Approximate values from a learned model for real and hypothetical materials (not calculations)

PtSc on top of amorphous SiO$_{2}$ was studied in ML-r2SCAN (remark: a learned potential made the glass; this method failed a lab check), where its EWF equals 3.46 eV.